{"compound": "Sr₅AgMg₄", "space_group": "P2₁2₁2", "method": "ML-r²SCAN", "Pugh's ratio B/G": 1.97}
{"compound": "Y₃Mg₃RhCuAl", "space_group": "P6̄", "method": "ML-r²SCAN", "Pugh's ratio B/G": 2.35}
{"compound": "Ca₂Rh₃Ge", "space_group": "P6₃/mmc", "method": "ML-r²SCAN", "Pugh's ratio B/G": 2.57}
{"compound": "Sc2Fe9Al8", "space_group": "R-3m", "method": "ML-r²SCAN", "Pugh's ratio B/G": 1.39}
{"compound": "Ni₃PdGa₃Ge", "space_group": "R3", "method": "ML-r²SCAN", "Pugh's ratio B/G": 2.49}
{"compound": "Nb5Pt4Al", "space_group": "P4/mmm", "method": "ML-r²SCAN", "Pugh's ratio B/G": 2.03}
{"compound": "Ba₆Sc₂O", "space_group": "P2₁/c", "method": "ML-r²SCAN", "Pugh's ratio B/G": 1.81}
{"compound": "Ta₄Pd₃", "space_group": "P6/mmm", "method": "ML-r²SCAN", "Pugh's ratio B/G": 2.42}
{"compound": "Sr₃Ca₃FeB₃₉", "space_group": "P6̄m2", "method": "ML-r²SCAN", "Pugh's ratio B/G": 1.201}
{"compound": "TmMgB₂Au₃C₇", "space_group": "P2₁/c", "method": "ML-r²SCAN", "Pugh's ratio B/G": 2.09}
{"compound": "MoCu4Ni", "space_group": "Cmmm", "method": "ML-r²SCAN", "Pugh's ratio B/G": 2.83}
{"compound": "Al₄Zn", "space_group": "R3̄m", "method": "ML-r²SCAN", "Pugh's ratio B/G": 2.55}
{"compound": "Sb5Ag", "space_group": "I213", "method": "ML-r²SCAN", "Pugh's ratio B/G": 2.58}
{"compound": "BiFeTeO₆", "space_group": "P3̄1c", "method": "ML-r²SCAN", "Pugh's ratio B/G": 2.14}
{"compound": "LaF₅", "space_group": "P1", "method": "ML-r²SCAN", "Pugh's ratio B/G": 2.35}
{"compound": "TiPt₂", "space_group": "P4/mcc", "method": "ML-r²SCAN", "Pugh's ratio B/G": 2.83}
{"compound": "PtZnAl₂", "space_group": "Cmme", "method": "ML-r²SCAN", "Pugh's ratio B/G": 2.44}
{"compound": "VZr₂Pt", "space_group": "Cmcm", "method": "ML-r²SCAN", "Pugh's ratio B/G": 2.64}
{"compound": "Ba2ErMoClO12", "space_group": "P1", "method": "ML-r²SCAN", "Pugh's ratio B/G": 2.24}
{"compound": "ScVZn", "space_group": "R3̄m", "method": "ML-r²SCAN", "Pugh's ratio B/G": 1.79}
{"compound": "Zr₄GeSb", "space_group": "Pmma", "method": "ML-r²SCAN", "Pugh's ratio B/G": 1.90}
{"compound": "MnTaSe₄", "space_group": "C2/m", "method": "ML-r²SCAN+rVV10", "Pugh's ratio B/G": 1.69}
{"compound": "MnGeS4", "space_group": "P2/m", "method": "ML-r²SCAN+rVV10", "Pugh's ratio B/G": 1.55}
{"compound": "Y₂ZnGe₂", "space_group": "R32", "method": "ML-r²SCAN", "Pugh's ratio B/G": 1.61}